Estimated by a model fitted to DFT

| formula | symmetry | case | method | result |
|---|---|---|---|---|
| anatase (TiO₂) | - | Ba atom occupying a Ti lattice site neighboring a Sb atom occupying a Ti lattice site (Ba_Ti–Sb_Ti) | ML-HSE06 | pairing energy (positive if bound) for Ba_Ti× + Sb_Ti• → (Ba_Ti-Sb_Ti)• 0.09 eV |
| InGaZnO₄ | #10 | Sn atom occupying a Ga lattice site neighboring the vanadium interstitial, atomically ordered alloy | ML-predicted HSE06 | pairing energy (positive if bound) for Fermi energy at the valence band edge -1.18 eV |
| monoclinic ZrO₂ | - | Be atom occupying a Zr lattice site neighboring a Ge atom occupying a Zr lattice site (Be_Zr–Ge_Zr) | ML-HSE06 | pairing energy (positive if bound) for neutral pair from neutral constituents 0.79 eV |
| monoclinic HfO₂ | - | F atom occupying an O lattice site neighboring a Nb atom occupying a Hf lattice site (F_O–Nb_Hf) | ML-HSE06 | pairing energy (positive if bound) for F_O• + Nb_Hf× → (F_O-Nb_Hf)• 0.04 eV |
| rutile SnO₂ | #136 | Be atom occupying a Sn lattice site neighboring a Be atom occupying a Sn lattice site (Be_Sn–Be_Sn) | ML-estimated HSE06 | pairing energy (positive if bound) for Be_Sn′ + Be_Sn′ → (Be_Sn-Be_Sn)′′ 0.87 eV |
| hafnon (HfSiO₄) | - | Lu atom occupying a Hf lattice site neighboring a Sr atom occupying a Si lattice site (Lu_Hf–Sr_Si) | estimated HSE06 | pairing energy (positive if bound) for neutral pair from neutral constituents 1.31 eV |
| GaN | - | Be interstitial neighboring the Fe interstitial (Beᵢ–Feᵢ) | surrogate HSE06 | pairing energy (positive if bound) for Fermi energy at mid-gap -0.68 eV |
| wurtzite AlN | P63mc | Ca on Al's site next to La on Al's site | ML-estimated HSE06 | pairing energy (positive if bound) for Ca_Al• + La_Al• → (Ca_Al-La_Al)•• 0.04 eV |
| molybdenite (MoS₂) | #194 | B atom occupying a Mo lattice site neighboring a F atom occupying a S lattice site (B_Mo–F_S) | ML-estimated HSE06 | pairing energy (positive if bound) for B_Mo′ + F_S× → (B_Mo-F_S)′ 1.56 eV |
| C | #227 | Al on a lattice site neighboring the Li interstitial (Al_C–Liᵢ) | ML-HSE06 | pairing energy (positive if bound) for Al_C′ + Liᵢ• → (Al_C-Liᵢ)× 1.92 eV |
| zinc-blende SiGe | - | Ga atom occupying a Si lattice site neighboring the C interstitial (Ga_Si–Cᵢ), atomically ordered alloy | ML-estimated HSE06 | pairing energy (positive if bound) for Ga_Si′ + Cᵢ• + h⁺ → (Ga_Si-Cᵢ)• 0.63 eV |
| bixbyite Y₂O₃ | - | Ni atom occupying an Y lattice site neighboring a Sn atom occupying an Y lattice site (Ni_Y–Sn_Y) | ML-HSE06 | pairing energy (positive if bound) for Ni_Y′ + Sn_Y• → (Ni_Y-Sn_Y)× 0.53 eV |
| zinc-blende AlAs | F-43m | interstitial Cu next to interstitial F | ML-predicted HSE06 | pairing energy (positive if bound) for Cuᵢ• + Fᵢ′ → (Cuᵢ-Fᵢ)× 0.65 eV |
| α-Al₂O₃ | - | C atom occupying an Al lattice site neighboring a Fe atom occupying an Al lattice site (C_Al–Fe_Al) | estimated HSE06 | pairing energy (positive if bound) for Fermi energy at the conduction band edge 0.77 eV |
| hexagonal GeO₂ | - | As atom occupying an O lattice site neighboring a Ga atom occupying a Ge lattice site (As_O–Ga_Ge) | ML-estimated HSE06 | pairing energy (positive if bound) for Fermi energy at mid-gap 1.38 eV |
| 4H-SiC | #186 | Co interstitial neighboring the Cr interstitial (Coᵢ–Crᵢ) | ML-predicted HSE06 | pairing energy (positive if bound) for Fermi energy at the conduction band edge 1.09 eV |
| ZnO | - | Hf atom occupying a Zn lattice site neighboring a Nb atom occupying a Zn lattice site (Hf_Zn–Nb_Zn) | ML-HSE06 | pairing energy (positive if bound) for neutral pair from neutral constituents -0.37 eV |
| monoclinic Ga₂O₃ | - | Be interstitial neighboring the H interstitial (Beᵢ–Hᵢ) | ML-HSE06 | pairing energy (positive if bound) for Beᵢ•• + Hᵢ• → (Beᵢ-Hᵢ)••• -0.6 eV |
| Ge | - | Al on a lattice site neighboring the Be interstitial (Al_Ge–Beᵢ) | surrogate HSE06 | pairing energy (positive if bound) for neutral pair from neutral constituents 0.89 eV |
| α-quartz SiO₂ | #154 | Nb atom occupying a Si lattice site neighboring a Se atom occupying an O lattice site (Nb_Si–Se_O) | estimated HSE06 | pairing energy (positive if bound) for Nb_Si• + Se_O• → (Nb_Si-Se_O)•• -0.37 eV |
| Si | - | Te on a lattice site neighboring the Co interstitial (Te_Si–Coᵢ) | ML-HSE06 | pairing energy (positive if bound) for Te_Si• + Coᵢ• → (Te_Si-Coᵢ)•• -0.22 eV |